Ga4Co6Sn2Ge3BiPd2 (space group P4mm) by ML-r2SCAN → predicted bandgap 0.00 eV
La2SnO5 (space group Pnma), Ca on La's site by an ML model of the study of a defect (r²SCAN, against HSE06's band edges, with one trapped carrier's self-interaction removed) (remark: further charges may be stable) → E_form (mid-gap Fermi level, growth conditions favoring the defect) 0.78 eV
MnNaTl₂F₆ (space group P-62c) by ML-r²SCAN+U → electron effective mass 9.4 m_0
interface of β-Al₁.₂₅In₀.₅Ga₀.₂₅O₃ with β-Al₁.₂₅In₀.₂₅Ga₀.₅O₃, coherently strained to (010)-oriented β-Ga₂O₃ by an ML model of a dielectric-dependent hybrid+SOC (remark: this method failed a lab check) → conduction band offset (second layer relative to the first layer) 0.36 eV
tetragonal AlInP₂ (112) [zincblende (110)]/rhombohedral InGaZnO₄ (11-20) interface by ML-r²SCAN+rVV10 with HSE06 band edges → valence band offset (film relative to the substrate) 2.07 eV
a-LaO₁.₂₉N₀.₁₄/GaN interface by ML-r²SCAN with hybrid band edges (remark: a learned potential made the glass; this method failed a lab check) → conduction band offset (insulator relative to the semiconductor) 1.16 eV
Cu3Mn2F12·12H2O (space group P-1) by ML-r²SCAN+U → effective hole mass 15.0 m_0
Cu (001) deposited on ZrO₂ (110) (polar orthorhombic hafnia type) by ML-r²SCAN+rVV10 with HSE06 band edges → n-type Schottky barrier height 2.14 eV
two-layer LaSe₃ slab by ML-r²SCAN+rVV10 (remark: this method failed a lab check) → reversible work of separation per unit interface area 0.343 J/m²
Ti11Mn5Nb8Re14 (space group Fm-3m), (331) surface by ML-r2SCAN → surface energy per unit area 2.96 J/m²
Gd₂GeCl₂ (space group P-3m1) by ML-r²SCAN+rVV10 → effective hole mass 1.31 m_0
B2 TbSb by ML-r2SCAN → E_form -0.94 eV atom⁻¹
Ba₂Sb₂O₂Te₃ (space group C2/m) by ML-r²SCAN+rVV10 → E_form -1.55 eV atom⁻¹
W, dilute solid solution of barium by ML-r2SCAN → impurity solution energy relative to its pure element 7.27 eV
Al₅Sr (21-31) surface (space group P6/mmm) by an ML model of the study of adsorption in HSE06 (starting from r²SCAN's structures) → CO adsorption energy (HSE06) -0.82 eV
Na₄SiO₄ (101) surface (space group P-42₁c) by ML-r2SCAN → surface energy per unit area 0.61 J/m²
interface between AgTi and a-HfO₂, with 2 interfacial O atoms per nm² by ML-r2SCAN (remark: a learned potential made the glass; this method failed a lab check) → effective metal work function 3.71 eV
Pt₂PdRh₉ (space group P4/mmm) by ML-r2SCAN → shear modulus 135 GPa
Mg₂Zr₂C₃N (space group R-3m) by ML-r2SCAN → shear modulus 109 GPa
tetragonal Zr₃GeO₈ (001)/tetragonal ScVO₄ (110) interface by ML-r²SCAN+rVV10 with HSE06 band edges → valence band offset (film relative to the substrate) 0.01 eV
Mg₀.₆₅Si₀.₃₅O₀.₈₂N₀.₃₅ glass by an ML model of a learned potential → density (d) 2.85 g/cc
Ga (010) deposited on rock salt-structured ZrC (110) by ML-r²SCAN+rVV10 (remark: this method failed a lab check) → interfacial cleavage energy 3.22 J/m²
cubic Ir (110)/tetragonal Si₃Ge (210) [diamond structure (310)] by ML-r²SCAN+rVV10 with HSE06 band edges (remark: this method failed a lab check) → n-type Schottky barrier height 0.46 eV
LiHF₂ (space group P312) by ML-HSE06 → predicted bandgap 10.33 eV
SrSO₄ (001) surface (space group I4₁/amd) by ML-r2SCAN → ionization potential 7.27 eV
Zr₀.₅₈Y₀.₃₃Ti₀.₀₉ON₀.₅₆ glass by ML-r2SCAN (remark: a learned potential made the glass) → ε(0) 25.2
Co(0001) on HfO2(110) (polar orthorhombic hafnia structure) by ML-r²SCAN+rVV10 with HSE06 band edges → n-type Schottky barrier height 2.76 eV
AuCd₆ (102) surface (space group P4/mmm) by ML-r2SCAN → surface energy per unit area 0.50 J/m²
CuAu-I-type MnPt (101)/rhombohedral NaBiO₃ (0001) by ML-r²SCAN+rVV10 with HSE06 band edges (remark: this method failed a lab check) → n-type Schottky barrier height -0.63 eV
Co₇₁Hf₅B₂₄ glass (at.%) by ML-r2SCAN (remark: a learned potential made the glass) → mass per unit volume 8.93 g/cc
Zn₂CdK₃F₉ (space group P-3m1) by ML-r2SCAN → predicted bandgap 4.25 eV
Sn₄Li₅P₆ (space group P1) by ML-r2SCAN → E_form -0.42 eV atom⁻¹